Estimates, from a fitted model

Columns: ML-estimated Debye temperature Θ_D [K]; ML-estimated thermal conductivity [W/(m K)]; ML-estimated fusion temperature [K]
In₂Mn: 240, 10, 950
Pb₇W₆: 200, 9, 1500
P4₂/mnm PrSi₄P₂: 420, 4.2, 1400
GaP₁₂Os₄: 500, 8, 1700
P6/mmm ZrAl3Er2: 350, 14, 1700
V₂Si₄Br: 490, 6.0, 1600
Y₃Hg: 210, 9, 1400
Nb₂VB: 540, 38, 2300